A fitted model's guesses (not calculations)

ML-r2SCAN meta-GGA predicts that Al2Ge2Mo2OsRu4 (P4/mmm, #123) has an elastic constant C12 of 158 GPa.